Sr2Cu3F10 (C2/m), interstitial F
functional: ML-DFT-HSE06
remark: further charges may be stable
(−1/0) charge transition level below the CBM: 2.91 eV

Bi2Li2TeSe3 (C2), V_Se
functional: ML-DFT-HSE06
remark: further charges may be stable
(−1/0) charge transition level below the CBM: 0.21 eV

CaZn2S3 (Imm2), S vacancy
functional: ML-DFT-HSE06
remark: further charges may be stable
(−1/0) charge transition level below the CBM: 0.37 eV

WY2O6 (P2_12_12_1), vanadium on the yttrium site
functional: ML-r2SCAN with HSE06 band edges
remark: further charges may be stable
(−1/0) charge transition level below the CBM: 1.31 eV

Sr2ZrO8 (P2_13), Ho_Zr
functional: ML-r2SCAN with HSE06 band edges
remark: further charges may be stable; 4f levels left out
(−1/0) charge transition level below the CBM: 3.77 eV

Sn3Ba2O8 (P2_1), N_O
functional: ML-r2SCAN with HSE06 band edges
remark: further charges may be stable
(−1/0) charge transition level below the CBM: 1.62 eV

PdGeS3 (C2/m), S vacancy
functional: ML-DFT-HSE06
remark: further charges may be stable
(−1/0) charge transition level below the CBM: 0.46 eV

Cu2ZnSiS4 (Pmn21), Li on Zn's site
functional: ML-DFT-HSE06
remark: further charges may be stable
(−1/0) charge transition level below the CBM: 2.52 eV

Sc4Cd3Cu6S12 (R3), Li_Cd
functional: ML-DFT-HSE06
remark: further charges may be stable
(−1/0) charge transition level below the CBM: 2.10 eV

BaCuNF (P4/nmm), Cu on Ba's site
functional: ML-DFT-HSE06
remark: further charges may be stable
(−1/0) charge transition level below the CBM: 0.88 eV

CuGa2HoS2 (I-4m2), Cu vacancy
functional: ML-DD-RSH-CAM
remark: further charges may be stable; 4f levels left out
(−1/0) charge transition level below the CBM: 1.01 eV

AgCuCdSiTe4 (I-4), Li on Cd's site
functional: ML-r2SCAN+rVV10 with HSE06 band edges
remark: further charges may be stable
(−1/0) charge transition level below the CBM: 1.11 eV